# Estimates from a network trained on simulations for materials that may not exist (not calculations)

[ML-r2SCAN+rVV10 with HSE06 band edges] Ni (100)/trigonal La2O3 (0001) stack (remark: this method failed a lab check): electron barrier = 1.9 eV
[ML-r2SCAN] amorphous Sr45Hf44Se11 oxynitride with 11% N (remark: a learned potential made the glass): static dielectric constant = 15
[ML-HSE06] Pd2MnF5 [C2/c, No. 15]: electronic permittivity = 3.6
[ML-r2SCAN+rVV10] PdS2 monolayer on a NiAl (110) electrode: unrelaxed work of separation = 1.7 J/m²
[ML-r2SCAN] ZrIr2 contact on BeTe (110): interface energy = 0.9 J/m²
[ML-r2SCAN] MgGd3Y4N8 [I4/mmm]: shear modulus = 105 GPa
[ML-r2SCAN+rVV10 on a learned potential's paths] MoGe4P4 [P-1], Ge migration by the interstitial mechanism, path: the easiest: migration barrier = 0.5 eV
[ML-r2SCAN+rVV10 with HSE06 band edges] I41/amd YVO4(110) on Fm-3m SrS(100): valence offset (film less substrate) = -3.1 eV
[ML-HSE06 + SOC] Ga0.625Al0.375Sb/AlAs, (110) orientation, at the in-plane lattice constant of GaAs (remark: this method failed a lab check): electron barrier from the first layer into the second = 0.2 eV
[ML-r2SCAN with HSE06 band edges] LiAsF6 [R-3], interstitial Cd, in the growth that favours it most (remark: further charges may be stable): formation energy with Fermi level in mid gap = 0.7 eV
[an ML model of a learned potential] a-Ge0.25Te0.46Se0.29: density = 4.8 g/cm³
[an ML model of the study of adsorption in HSE06+D4 (starting from r2SCAN's structures)] ordered Ba0.5Ca0.5Ga [Pnma, No. 62], (100) surface plane: adsorption energy of O by HSE06+D4 = -2.2 eV
[ML-r2SCAN] Pt4Ag4Ga [P-3m1, No. 164]: plasma frequency = 6.3 eV
[ML-r2SCAN with hybrid band edges] MgSiO3 on top of GaN (remark: a learned potential made the glass; this method failed a lab check): electron barrier = 3.0 eV
[ML-r2SCAN] Ca3Cu12Si6Au [Fmm2, No. 42]: plasma frequency = 4.1 eV
[ML-r2SCAN] Zr8Fe3NiGe4 [P1]: shear modulus = 58 GPa